Compound & Space group & Case & Method & Remark & Result \\
\hline
SrRh2O4 & P21/m & - & ML-DD-r²SCANH with spin-orbit coupling & - & predicted E_g 3.16 eV \\
Ti2Tc7N14 & Cmcm & neutral missing N atom, N-rich & ML-r2SCAN meta-GGA & - & defect formation energy 0.31 eV \\
a-Y84Si7O3H6 (at.%, 2.312 g/cc) & - & - & ML-r²SCAN+rVV10 & a learned potential made the glass & Young's modulus 51.7 GPa \\
Mg2ZnAs2 & Ibam & - & ML-HSE06 hybrid DFT & - & predicted E_g 1.08 eV \\